hexagonal Sc3CoGa3Ge2 [P-62m, #189]
functional: ML-r2SCAN meta-GGA
universal anisotropy index: 0.164